β-Al0.25In0.25Ga1.5O3/β-Al1.5Ga0.5O3 on β-Ga2O3(−201) was studied in an ML model of a dielectric-dependent hybrid + SOC (remark: this method failed a lab check), where its hole barrier from the first layer into the second equals 0.49 eV.